{"formula": "FeInO3", "sg": "R-3c, #167", "case": "In_{i}, under the most favorable growth conditions for the defect", "xc": "ML-r2SCAN with HSE06 band edges", "remark": "further charges may be stable", "formation energy with the Fermi level at midgap [eV]": 2.83}
{"formula": "lanthanum orthotantalate", "sg": "P21/c, #14", "case": "Au_{i}", "xc": "an ML model of the study of a defect (r2SCAN, against HSE06's band edges)", "remark": "further charges may be stable", "defect formation enthalpy at mid-gap E_F under the growth conditions most favourable to the defect [eV]": 3.38}
{"formula": "Ga2S3TeTl2", "sg": "C2, #5", "case": "P_{S}, under the most favorable growth conditions for the defect", "xc": "ML-r2SCAN with HSE06 band edges", "remark": "further charges may be stable", "formation energy with the Fermi level at midgap [eV]": 0.57}
{"formula": "BiRhTe", "sg": "P213, #198", "case": "Ga_{i}", "xc": "an ML model of the study of a defect (r2SCAN+rVV10, against HSE06's band edges)", "remark": "further charges may be stable", "defect formation enthalpy at mid-gap E_F under the growth conditions most favourable to the defect [eV]": 2.13}
{"formula": "Co2HfO12Pd4Zr", "sg": "P1, #1", "case": "Vac_{O}, under the most favorable growth conditions for the defect", "xc": "ML-r2SCAN with HSE06 band edges", "remark": "further charges may be stable", "formation energy with the Fermi level at midgap [eV]": 1.45}
{"formula": "AgMg2InTe4", "sg": "I-42m", "case": "Co on Ag's site, in the growth that favours it most", "xc": "ML-r2SCAN+rVV10 with HSE06 band edges", "remark": "further charges may be stable", "formation energy with the Fermi level at midgap [eV]": 0.69}
{"formula": "low-temperature Ge3Ru2", "case": "Al_{Ge}, under the most favorable growth conditions for the defect", "xc": "ML-r2SCAN with HSE06 band edges", "remark": "further charges may be stable", "formation energy with the Fermi level at midgap [eV]": -0.08}
{"formula": "F6InY", "sg": "Fm-3m, #225", "case": "In_{Y}, under the most favorable growth conditions for the defect", "xc": "ML-r2SCAN with HSE06 band edges", "remark": "further charges may be stable", "formation energy with the Fermi level at midgap [eV]": -0.03}